Hf20Mg4O31 (space group #146) was studied in ML-r2SCAN meta-GGA, where its B_0 equals 183 GPa.

a-Si67B21P4H8 (at.%, 2.386 g/cc) was studied in ML-r2SCAN meta-GGA (remark: a learned potential made the glass), where its zero-frequency dielectric constant equals 19.1.

the palmierite-type barium orthovanadate (0001)/orthorhombic barium bromide (100) heterojunction was studied in ML-r²SCAN+rVV10 with HSE06 band edges, where its VBO (Ba3V2O8 relative to BaBr2) equals 1.80 eV.

CaAg7Al5 (space group Imm2) was studied in ML-r2SCAN meta-GGA, where its shear modulus of elasticity equals 39.1 GPa.

amorphous Si62Al22B16 oxynitride with 46% N was studied in ML-r²SCAN+rVV10 (remark: a learned potential made the glass), where its formation energy per atom equals -2.00 eV/atom.

cubic silicon(110)/orthorhombic copper germanium telluride (010) was studied in ML-r²SCAN+rVV10 (remark: this method failed a lab check), where its interface separation energy equals 1.53 J m⁻².

ReTeS (space group #2) was studied in ML-r²SCAN+rVV10, where its E_form equals -0.40 eV/atom.

Within ML-r2SCAN meta-GGA, MnMg3S4 (space group #2) is found to have a valence-band hole effective mass of 2.11 m_0.